Surrogate-model predictions

BaF<sub>2</sub>(110) covered by Sb(0001) | estimated r²SCAN+rVV10 (remark: this method failed a lab check: a work of adhesion's change between two substrates) | interfacial work of separation 0.2 J/m2
orthorhombic Y<sub>3</sub>GaO<sub>6</sub>(110)/monoclinic ZrS<sub>3</sub>(001) | estimated r²SCAN+rVV10 | interfacial work of separation 0.49 J/m2